Machine-learning estimates, not calculations

tetragonal Ag₂BaGeS₄(100)/tetragonal CdAs₂(100) stack
functional: ML-estimated r2SCAN+rVV10
work of separation: 0.62 J/m^2